A fitted model's guesses for real and hypothetical materials.

When trigonal NiTe$_{2}$(0001) on a tetragonal WO$_{3}$(001) substrate is calculated with ML-r2SCAN+rVV10 (remark: this method failed a lab check), the work of separation W$_{sep}$ is 0.35 J m-2.